Estimates, from a fitted model

For each compound: ML-estimated highest Γ-point phonon frequency [wavenumbers]; ML-estimated room-temperature thermal conductivity [W/(cm K)]; ML-estimated Debye temperature Θ_D [K]; ML-estimated volume per atom [Å³ per atom]
N2 Ni2 Pt1 650 0.24 358 10.2
Si0.949Sc0.051O1.984H0.019 1300 0.055 623 13.3
Te0.55Se0.45 190 0.015 154 30
NbVSO4 910 0.025 399 14.9
Gd1 H1 O2 2100 0.029 371 11.4
H2 Mg1 O8 Tm4 1500 0.021 411 11.3
Br0.92Cl0.08 370 0.0067 118 33
Zn2MgH6 1900 0.032 391 10.3
Ga1 H6 Li3 1700 0.030 515 9.3
Ca0.67Sr0.33CuO2 610 0.042 439 12.7
Mg2As1.79P0.21O7 (C2/m, #12) 1100 0.043 541 11.7
Ge8 Na1 270 0.12 293 21
Cr1 Cs1 Li1 O4 960 0.016 249 17.7
C6 Cs2 Mn1 N6 Rb1 2100 0.014 185 22
C12 Mn1 1600 0.46 783 9.5
Ga1 Se2 310 0.021 208 25
Pr0.04Sm3.96S3N2 480 0.023 277 22
Ba2 Cu1 Mo1 O6 800 0.023 360 13.3
H3 Tl1 Zn1 1500 0.025 170 15.5
Cd1 H6 Ni2 1600 0.32 402 7.4
AgO6P2 1200 0.049 340 12.9
Ni7 Pb1 270 0.32 329 12.2
As0.06P0.94 510 0.10 307 20
H15C21N2Cl2O4 3400 0.024 282 10.7